# Machine-learning estimates for known or invented materials

With ML-r2SCAN+rVV10, we obtain for Ca2MgAsP (Cmc21) a Debye temperature ΘD based on the mean phonon frequency ⟨ω⟩ of 374 K.
With ML-DFT-r2SCAN, we obtain for Zr3Co4 (R-3) a Debye temperature ΘD based on the mean phonon frequency ⟨ω⟩ of 313 K.
Calculations on CHKAs₄O (#14) with ML-r2SCAN+rVV10 yield a Debye temperature ΘD based on the mean phonon frequency ⟨ω⟩ of 811 K.
Calculations on Zr5AgSn3 (P63/mcm) with ML-DFT-r2SCAN yield a Debye temperature ΘD based on the mean phonon frequency ⟨ω⟩ of 259 K.
Calculations on ZrRuSi (#62) with ML-DFT-r2SCAN yield a Debye temperature ΘD based on the mean phonon frequency ⟨ω⟩ of 433 K.
Calculations on PdCuSb₂ (#164) with ML-DFT-r2SCAN yield a Debye temperature ΘD based on the mean phonon frequency ⟨ω⟩ of 224 K.
Calculations on NiPtF₆ (#225) with ML-r2SCAN+U yield a Debye temperature ΘD based on the mean phonon frequency ⟨ω⟩ of 579 K.
With ML-DFT-r2SCAN, we obtain for MgCo₂ (#227) a Debye temperature ΘD based on the mean phonon frequency ⟨ω⟩ of 383 K.
With ML-DFT-r2SCAN, we obtain for Sr₂RhAg₂ (#12) a Debye temperature ΘD based on the mean phonon frequency ⟨ω⟩ of 187 K.
With ML-r2SCAN+rVV10, we obtain for Ba₂BeSbN (#81) a Debye temperature ΘD based on the mean phonon frequency ⟨ω⟩ of 432 K.
Calculations on NiMo4Rh2W2 (P3m1) with ML-DFT-r2SCAN yield a Debye temperature ΘD based on the mean phonon frequency ⟨ω⟩ of 346 K.
Calculations on Sr₁₀ScSb₄ (#12) with ML-DFT-r2SCAN yield a Debye temperature ΘD based on the mean phonon frequency ⟨ω⟩ of 172 K.
Calculations on YCoCl₅ (#15) with ML-r2SCAN+U yield a Debye temperature ΘD based on the mean phonon frequency ⟨ω⟩ of 317 K.
Calculations on CdCl₂ (#166) with ML-r2SCAN+U+rVV10 yield a Debye temperature ΘD based on the mean phonon frequency ⟨ω⟩ of 283 K.
Calculations on Li2ZnGeSe4 (Cmm2) with ML-DFT-r2SCAN yield a Debye temperature ΘD based on the mean phonon frequency ⟨ω⟩ of 366 K.
Calculations on C₂H₈Cl₂MnN₄S₂ (#45) with ML-r2SCAN+rVV10 yield a Debye temperature ΘD based on the mean phonon frequency ⟨ω⟩ of 1917 K.
Calculations on Pu₃MgCd₂F₁₈ (#2) with ML-r2SCAN+U yield a Debye temperature ΘD based on the mean phonon frequency ⟨ω⟩ of 477 K.
With ML-r2SCAN+rVV10, we obtain for SbOF (#4) a Debye temperature ΘD based on the mean phonon frequency ⟨ω⟩ of 532 K.
With ML-r2SCAN+U, we obtain for Ba2NiO3 (C2/c) a Debye temperature ΘD based on the mean phonon frequency ⟨ω⟩ of 465 K.
Calculations on CaTi(CrO₄)₃ (#161) with ML-DFT-r2SCAN yield a Debye temperature ΘD based on the mean phonon frequency ⟨ω⟩ of 785 K.
With ML-DFT-r2SCAN, we obtain for Rh2ZrIn (Fm-3m) a Debye temperature ΘD based on the mean phonon frequency ⟨ω⟩ of 267 K.
With ML-DFT-r2SCAN, we obtain for Ag₃V₅O₁₄ (#157) a Debye temperature ΘD based on the mean phonon frequency ⟨ω⟩ of 688 K.
Calculations on MnTiTaO6 (P42nm) with ML-r2SCAN+U yield a Debye temperature ΘD based on the mean phonon frequency ⟨ω⟩ of 713 K.
Calculations on FeInCrO₄ (#91) with ML-r2SCAN+U yield a Debye temperature ΘD based on the mean phonon frequency ⟨ω⟩ of 678 K.
Calculations on Ba₅Li₂Zn₃As₆O₁₈ (#5) with ML-DFT-r2SCAN yield a Debye temperature ΘD based on the mean phonon frequency ⟨ω⟩ of 591 K.
Calculations on Hg₁₅Te₅S₁₂O₁₈ (#187) with ML-DFT-r2SCAN yield a Debye temperature ΘD based on the mean phonon frequency ⟨ω⟩ of 467 K.
With ML-r2SCAN+rVV10, we obtain for Ni₄BeSe₅ (#82) a Debye temperature ΘD based on the mean phonon frequency ⟨ω⟩ of 387 K.
With ML-r2SCAN+U, we obtain for YAuO₂F₂ (#15) a Debye temperature ΘD based on the mean phonon frequency ⟨ω⟩ of 587 K.
Calculations on Zr₃SnO₈ (#215) with ML-DFT-r2SCAN yield a Debye temperature ΘD based on the mean phonon frequency ⟨ω⟩ of 716 K.
Calculations on Ga₂AlCoO₆ (#146) with ML-r2SCAN+U yield a Debye temperature ΘD based on the mean phonon frequency ⟨ω⟩ of 840 K.
Calculations on CaMnCd₂O₅ (#149) with ML-DFT-r2SCAN yield a Debye temperature ΘD based on the mean phonon frequency ⟨ω⟩ of 611 K.
Calculations on SrFr₂O₄ (#88) with ML-DFT-r2SCAN yield a Debye temperature ΘD based on the mean phonon frequency ⟨ω⟩ of 407 K.